Estimates from a network trained on simulations for real and hypothetical materials (not calculations).

ML-r2SCAN+rVV10 run on Ce(001) on top of paratellurite-type TeO2(101) (remark: this method failed a lab check) finished: ideal work of separation (W_sep) = 4.53 J/m²
ML-r²SCAN run on orthorhombic O4Pb7Sb6Sr7 in Pnma, no. 62 finished: shear modulus G = 21.1 GPa
ML-r²SCAN run on Sn2TcO6 in Pbcn finished: predicted E_gap = 1.46 eV
ML-r2SCAN+D3 run on a-Ge9S91 (remark: a learned potential made the glass) finished: formation energy per atom = -0.04 eV atom⁻¹
ML-r2SCAN+rVV10 run on MgBe4TeSe4 in P21 finished: effective hole mass = 0.78 mₑ
ML-r2SCAN with HSE06's shift run on a-In21S31Se29Te19 (remark: a learned potential made the glass; this method failed a lab check) finished: predicted Tauc band gap = 0.99 eV
ML-r²SCAN run on rhombohedral N8Zr7 in R-3m, no. 166, (01-15) slab finished: H2O adsorption energy (r2SCAN) = -1.12 eV
ML-r2SCAN on a learned potential's paths run on tetragonal AGSe in I-42d, no. 122, Ag diffusing interstitially, ion charge: 1, path: the easiest finished: Em = 0.03 eV
ML-r2SCAN, quasi-harmonic to first order run on orthorhombic AsCrZn in Pnma, no. 62 finished: αV/3 at room temperature (r2SCAN) = 17.9 ppm/°C
ML-r2SCAN+rVV10 run on SrF2(110) [Fm-3m] on a TaN(100) [Fm-3m] substrate (remark: this method failed a lab check) finished: separation work = 0.88 J/m²
ML-HSE run on triclinic KMg2O6W in P1, no. 1 finished: optical permittivity ε_opt = 3.54
ML-r²SCAN run on tetragonal Fe6GaNi in P4/mmm, no. 123 finished: Drude plasma frequency = 5.45 eV
ML-r²SCAN run on tetragonal AgLi3Nd4O8 in P4/m, no. 83, temperature: 300 finished: direction-averaged phonon thermal conductivity of the isotopically pure crystal at room temperature from the Boltzmann transport equation with r2SCAN = 2.40 W m-1 K-1
ML-r2SCAN+rVV10 run on orthorhombic CuSn2Te3 in Immm, no. 71 finished: shear modulus G = 24.8 GPa
ML-HSE run on Ba9Gd6In4F48 in P-1 finished: predicted E_gap = 7.40 eV
ML-r2SCAN+rVV10 with HSE06 band edges run on MoSi2(110) [I4/mmm]/GeTe(111) [Fm-3m] Schottky contact (remark: this method failed a lab check) finished: Schottky barrier Φn = 0.27 eV